ML estimates for real and hypothetical materials (not first-principles results)

Q: What does ML-r2SCAN+rVV10 with HSE06 band edges give for I4mm Pb2ZrTiO6(110) [perovskite (100)] on I4/mmm KrF2(101)?
A: The valence offset (film less substrate) is 2.68 eV.

Task: estimate the ML-DFT (r2SCAN) result for La4Mg2Zn2Pd10Pt5 (P4/nmm).
Answer: plasma frequency 3.09 eV

Task: estimate the ML-RPBE result for monoclinic LaTlAg2Sn4Au2(131) (C2/m).
Answer: adsorption energy of OOH by RPBE 2.84 eV

Q: What does ML-r2SCAN+rVV10 give for Bi2ZnS4 (R-3m)?
A: The static dielectric constant is 60.2.

Task: estimate the ML-DFT (r2SCAN) result for monoclinic BaCa4In2Co2Rh10 (P2/m).
Answer: shear modulus 43.4 GPa

Task: estimate the ML-DFT (r2SCAN) result for Mg4Mn3Ga3 (Imm2).
Answer: estimated band gap 0.00 eV

Task: estimate the ML-DFT (r2SCAN) result for orthorhombic Mo2Ir4Mg4GaAl2B2 (Cmmm).
Answer: shear modulus 91 GPa

Task: estimate the ML-r2SCAN+rVV10 result for the P-3m1 SrMg2Bi2(0001)/Fm-3m CaF2(111) interface (remark: this method failed a lab check).
Answer: work of separation 0.53 J/m²

Q: What does ML-r2SCAN+rVV10 give for a-Sc0.65K0.35O1.15 (remark: a learned potential made the glass)?
A: The density is 3.40 g/cm³.

Q: What does ML-DFT (r2SCAN) give for triclinic Lu2Bi2Te3Se2Au2(01-2) (P-1)?
A: The surface energy is 0.30 J/m2.

Task: estimate the ML-DFT (r2SCAN) result for monoclinic LiP3O8 (C2/m).
Answer: mean electron effective mass 0.63 m_e

Task: estimate the ML-r2SCAN+rVV10 result for monolayer ZrS3 on Cu(111).
Answer: unrelaxed work of separation 1.50 J/m²

Q: What does ML-HSE06 + SOC give for the interface of InP with Al0.1875Ga0.8125As0.375P0.625 (substrate: InAs(001)) (remark: this method failed a lab check)?
A: The electron barrier from the first layer into the second is 0.04 eV.

Task: estimate the ML-r2SCAN+rVV10 with HSE06 band edges result for C2/c BiVO4(010)/Immm CsS(101), fit 3.
Answer: valence offset (film less substrate) -2.27 eV

Q: What does ML-DD-RSH-CAM give for Ba-site Ce (Ce_Ba) in monoclinic BaIn2Ge2O8 (P21/c) (remark: further charges may be stable)?
A: The transition level above valence band (+1/0) is 5.64 eV.

Task: estimate the ML-r2SCAN+rVV10 result for the (11-22) surface of CuMoN2 (P63/mmc).
Answer: surface energy 2.29 J/m2

Q: What does ML-DFT (r2SCAN) give for orthorhombic RaAg2SnTe4 (Ama2)?
A: The formation energy is -0.65 eV/atom.

Q: What does ML-DFT (r2SCAN) give for monoclinic Sr2NiTiO6 (P21/c)?
A: The hole mass is 2.95 m_e.

Q: What does ML-r2SCAN+rVV10 with HSE06 band edges give for 1L GaSe/Os(0001) (remark: this method failed a lab check)?
A: The electron barrier is 0.87 eV.

Task: estimate the ML-r2SCAN+rVV10 result for rhombohedral Ta6Pd7(10-14) (R-3m).
Answer: work function 4.29 eV

Q: What does ML-r2SCAN+rVV10 with HSE06 band edges give for Ir(111) on MgTiO3(10−14) (ilmenite structure)?
A: The electron barrier is 1.64 eV.

Q: What does ML-HSE06 + SOC give for the interface of AlP with GaAs0.8125P0.1875 (substrate: GaAs(001)) (remark: this method failed a lab check)?
A: The electron barrier from the first layer into the second is 0.44 eV.

Task: estimate the ML-r2SCAN and HSE06 result for CaC4N6 (P42/mnm).
Answer: static dielectric constant 4.88

Q: What does ML-HSE06 on a learned potential's paths give for Sr migration by the vacancy mechanism in Sr4GeS5 (I4) (charge: 2, path: the easiest)?
A: The migration barrier is 1.19 eV.

Task: estimate the ML-hybrid DFT (HSE06) result for triclinic K2Ca9Sn12H2O23 (P-1).
Answer: static dielectric constant 11.2

Q: What does ML-DFT (r2SCAN) give for monoclinic BiMg16Si7O31F(10-1) (P21/c)?
A: The surface energy is 1.13 J/m2.

Task: estimate the ML-DFT (r2SCAN) result for a dilute Sr solute in Ti (P6/mmm).
Answer: heat of solution from its element 3.41 eV

Q: What does ML-r2SCAN+rVV10 give for the P-43n Ag3PO4(100)/P4/nmm AgLaOS(001) interface (remark: this method failed a lab check)?
A: The work of separation is 1.37 J/m².

Q: What does ML-r2SCAN+rVV10 give for a neutral Mg vacancy in MgHgTe2 (R3m) (Mg-rich)?
A: The formation energy is 3.53 eV.

Task: estimate the ML-DFT (r2SCAN) result for fluorine in copper at 700 K.
Answer: free energy of segregation to grain boundaries -0.92 eV

Task: estimate the ML-r2SCAN with HSE06's shift result for a-Si0.6Ca0.19P0.15B0.06O1.855 (remark: a learned potential made the glass; this method failed a lab check).
Answer: estimated Tauc gap 7.12 eV

Task: estimate the ML-DFT (r2SCAN) result for the interface between Al and a-ZrO2 (remark: a learned potential made the glass).
Answer: unrelaxed work of separation 2.11 J/m²